# Output of a DFT surrogate for materials that may not exist

KxAg1−xSbO3 (x = 0.5)/BaxPb1−xHfO3 (x = 0.5) interface on a (001) BaSn0.5Ge0.5O3 substrate by an ML model of a dielectric-dependent hybrid+SOC (remark: this method failed a lab check) → valence band offset of the first layer with respect to the second layer -0.2 eV
cesium mercury zinc fluoride Cs3HgZn2F9 [P-3m1, No. 164], (01-12) face by ML-r2SCAN → surface energy 0.4 J/m^2
sodium tetrasilicate (Na2Si4O9) [P63/m, No. 176], (10-10) face by ML-r2SCAN → surface energy 1.3 J/m^2
glassy La–Ga–Zr–O (26 at.% La, 10.2 at.% Ga, 3.1 at.% Zr and 60.6 at.% O) by ML-r2SCAN+rVV10 (remark: a learned potential made the glass) → energy of formation ΔEf -3.3 eV/atom